A fitted model's guesses for known or invented materials (not calculations)

crystal; functional; remark; hole barrier from the first layer into the second [eV]
GaAs1−xSbx (x = 0.9375)/In0.3125Al0.375Ga0.3125As0.8125P0.1875 heterojunction on GaAs0.8125P0.1875(001); ML-HSE06+SOC; this method failed a lab check; 1.30